Estimates, from a fitted model

For each compound: ML-estimated Debye temperature Θ_D [K]; ML-estimated thermal conductivity κ [W/(m K)]
Sm2Ge2O7: 439, 2.56
Ge1 Nd1 Si1: 311, 16.2
La3Ni: 149, 2.06
Ag2 Ca1 I4: 112, 0.297
Bi1 Cl2 I3 Rb2: 121, 0.285
As4 Ba1 Fe2 Mo1: 295, 2.53
As1 La1 Pt1: 238, 2.10
In<sub>0.9</sub>Fe<sub>0.1</sub>Sb: 197, 3.20
Sb3Pd4: 209, 12.6
Pt1 Sn1 Te1: 260, 4.07
Nb1 Si1 Ti1 V1 W1: 401, 14.5
As2 Co1 Ni2 O2 Sr2: 266, 5.0
As7 Cr1 Fe3 Ni6: 318, 5.4
Al2 La1 Sn2 (#164): 256, 27.9
Mn3 Ni9 P7 Pr2: 404, 5.7
Ag1 Al3 As1: 314, 21.5
TiN1.08As0.25: 620, 5.9
Lu<sub>0.8</sub>Zr<sub>0.2</sub>CoSi: 376, 5.8
Bi3 K2 Mn3: 163, 2.81
Fe4 In1 N3 O1: 426, 6.7
As4 Mg3 Te3: 232, 2.05
La<sub>3</sub>Sn<sub>7</sub>Ni<sub>0.378</sub>Cu<sub>1.512</sub>: 240, 12.4
Li1 Ru2 S4 (#14): 314, 4.04
Cu1 Pd5 Pt2: 283, 71